Values estimated by a neural network for real and hypothetical materials (not calculations)

compound & symmetry & case & theory & m$_e$* [m_0] \\
\hline
CaMnV2O8 & C2/m & - & ML-r2SCAN+U & 3.9 \\
Cs3 Cu2 O5 & Cmcm, #63 & - & ML-r2SCAN+U+rVV10 & 6.7 \\
BaSH·4H$_2$O & P2$_1$2$_1$2$_1$, #19 & - & ML-r2SCAN+rVV10 & 0.52 \\
Be1 Ga2 Te4 & I$\bar{4}$, #82 & - & ML-r2SCAN & 0.39 \\
ordered Mg$_{0.8}$Zn$_{0.2}$Se & Cmc2$_1$, #36 & - & ML-r2SCAN+rVV10 & 0.212 \\
Ba1 Ni1 O2 & P6$_3$, #173 & - & ML-r2SCAN+U & 4.1 \\
Na3Li3Gd4Hg3O11 & P4/nmm & - & ML-r2SCAN & 0.62 \\
Ca1 Cl4 Mn1 & I4$_1$/a, #88 & - & ML-r2SCAN+U+rVV10 & 5.2 \\
KCuThS3 & Cmcm & - & ML-r2SCAN & 1.16 \\
Cs3Rb2Ca2GeF13 & P212121 & - & ML-r2SCAN+rVV10 & 0.63 \\
Br1 I7 Pb3 & Cm, #8 & - & ML-r2SCAN+rVV10 & 0.80 \\
Cu2 O7 Pr1 Sr2 Tl1 & P4/mmm, #123 & - & ML-r2SCAN & 0.89 \\
Au1 Cl4 K1 & R$\bar{3}$, #148 & - & ML-r2SCAN+rVV10 & 3.4 \\
H2 Na1 Se2 Tl1 & I4/m, #87 & - & ML-r2SCAN & 0.30 \\
Bi1 Cu1 Ge10 O24 & Cmm2, #35 & carriers: electrons & ML-HSE06 with spin-orbit coupling where it matters & 2.07 \\
Hf1 O10 Ti2 Y2 Zr1 & P$\bar{1}$, #2 & - & ML-r2SCAN+U & 3.6 \\
AgInSnS4 & Imma & - & ML-r2SCAN & 0.181 \\
Au1 Rb1 Se2 Zn1 & Cmme, #67 & - & ML-r2SCAN+rVV10 & 0.38 \\
Ga1 Li1 S4 Zn2 & I$\bar{4}$2m, #121 & - & ML-r2SCAN+rVV10 & 0.258 \\
Ba6LaO7Br & Cmcm & - & ML-r2SCAN+rVV10 & 0.68 \\
Ba1 F11 Li1 Zr2 & I4/m, #87 & - & ML-r2SCAN+rVV10, without spin-orbit coupling, over all directions & 19.6 \\
B22 P3 S3 Se1 & P$\bar{3}$m1, #164 & - & ML-r2SCAN+rVV10 & 0.69 \\
Li1 O1 Sb1 Sr2 & P4/mmm, #123 & - & ML-HSE06 with spin-orbit coupling where it matters, over all directions & 0.209 \\
Mn1 O6 Si2 & C2/c, #15 & - & ML-r2SCAN+U & 7.8 \\